Estimates for ideal, clean interfaces

With estimated r2SCAN+rVV10, we obtain for cubic Mo$_3$Al$_2$C(100)/cubic Mo$_3$Ga(110) a work of separation of 5 J/m².